# Machine-learning estimates for possibly hypothetical materials (not first-principles results)

Compound, Symmetry, Functional, Elastic stiffness C11 [GPa]
CoAs2, Pnnm, ML-DFT-r2SCAN, 266
Mg₂InB₃MoSe₃, Cmmm, ML-DFT-r2SCAN, 189
GdEr3Co3B16Rh4, Pbam, ML-DFT-r2SCAN, 427
AgAuGa, P-62m, ML-DFT-r2SCAN, 150
Ba₆Sr₉Cr₁₂Si₂₀Mo₈, Immm, ML-DFT-r2SCAN, 122
Ag(O₂)F, P2₁, ML-r2SCAN+rVV10, 58
Sc₂In₃Si₂, C2/m, ML-DFT-r2SCAN, 130
MoTi₃Se₆, R3̄, ML-DFT-r2SCAN, 130
V₃CrBa₄, Pmm2, ML-DFT-r2SCAN, 38
Mg3Se2S, Cc, ML-r2SCAN+rVV10 and r2SCAN, 83
HfZr₂Cu, P4/mmm, ML-DFT-r2SCAN, 181
AuCNH₂S₂, P2₁2₁2₁, ML-DFT-r2SCAN, 37
Sc₃MnGaSe₇, P6₃, ML-DFT-r2SCAN, 96
Ba₂Sr₂MgO₅, P1̄, ML-DFT-r2SCAN, 136
Hf₂ZnSn₂Ir₉, Pmmm, ML-DFT-r2SCAN, 411
MgTc₃Si₂, P4/mmm, ML-DFT-r2SCAN, 317
NpErCuS3, Cmcm, ML-DFT-r2SCAN, 150
FeAuSn4, P4/mmm, ML-DFT-r2SCAN, 105
MgTi2SnO6, Amm2, ML-DFT-r2SCAN, 221
Cr₂In₂₅Ir₃Br₈Cl₁₂, P2, ML-DFT-r2SCAN, 44
C₁₀H₉IO₂, P1̄, ML-r2SCAN+rVV10, 18
ZnHf₃N₂, P6₃/mmc, ML-DFT-r2SCAN, 349
TmRu₃B₂, P6/mmm, ML-DFT-r2SCAN, 388
LaCrTeO₆, P3̄1c, ML-r2SCAN+U, 264
CdReO4Cl, Iba2, ML-DFT-r2SCAN, 51
Sr₂Nb₃WO₁₂, P2₁, ML-r2SCAN+U, 207
TlOLa₂, C2, ML-r2SCAN+rVV10, 88
W₃Zn₈, C2/m, ML-DFT-r2SCAN, 271
Sr₃Ru₄Mg₄, P6̄, ML-DFT-r2SCAN, 96
Nb2V3Ni25Pt10, Pbam, ML-DFT-r2SCAN, 340
Ta3Co7Mo2, R-3m, ML-DFT-r2SCAN, 364
GdCu₂Ge₂, I4/mmm, ML-DFT-r2SCAN, 189